Estimated by a model fitted to DFT

ML-estimated r2SCAN+rVV10 run on Ni₃B(001) deposited on Ta(110) finished: separation work = 5.18 J/m²
ML-estimated r2SCAN+rVV10 run on OsAl₂(001) deposited on YScO₃(110) finished: separation work = 1.61 J/m²
ML-estimated r2SCAN+rVV10 run on Ni₃P(110) deposited on Li(110) finished: separation work = 2.27 J/m²
ML-estimated r2SCAN+rVV10 run on FePt(100) deposited on In₂Ge₂O₇(110) (remark: this method failed a lab check: work of separation) finished: separation work = 1.99 J/m²
ML-estimated r2SCAN+rVV10 run on Ti(0001) coating on SrO(110) (remark: this method failed a lab check: a work of adhesion's change between two substrates) finished: ideal work of separation (W_sep) = 2.28 J/m²
ML-estimated r2SCAN+rVV10 run on P63/mmc Hf(10-11) on Fm-3m Rh2P(110) finished: separation work = 4.22 J/m²
ML-estimated r2SCAN+rVV10 run on Ga₂Te₅(101) deposited on La₂Zr₂O₇(110) finished: separation work = 0.51 J/m²
ML-estimated r2SCAN+rVV10 run on ZrPtGe(100) deposited on Ca(100) finished: separation work = 2.71 J/m²